Values estimated by a neural network for real and hypothetical materials (not calculations):

[ML-HSE06 with spin–orbit coupling] In0.4375Al0.5625As0.625P0.375/In0.3125Ga0.6875As0.0625P0.9375 on GaAs(001) (remark: this method failed a lab check): Ec(second layer) - Ec(first layer) = 0.00 eV
[ML-HSE06 with spin–orbit coupling] Al0.1875Ga0.8125P0.5625Sb0.4375/Al0.5Ga0.5As0.375Sb0.625 on InP(001) (remark: this method failed a lab check): Ec(second layer) - Ec(first layer) = 0.31 eV